crystal  space group  method  estimated band gap [eV]
B4Sb3As  P-43m  ML-HSE06+D3  1.02
AgPdGaO4  Imma  ML-hybrid DFT (HSE06)  1.35
AgCu2TaTe4  P-42m  ML-hybrid DFT (HSE06)  1.70
RaAc5Sb2Te4  P4/mmm  ML-hybrid DFT (HSE06)  0.00
Rb3TlTh2Se6  C2/m  ML-hybrid DFT (HSE06)  2.42
CuCa2IrO6  Fm-3m  ML-hybrid DFT (HSE06)  1.08
La4O4C3  Amm2  ML-DD-r2SCANH with spin-orbit coupling  2.97
Cr2Ir2PtSe5S4  C2/c  ML-hybrid DFT (HSE06)  0.73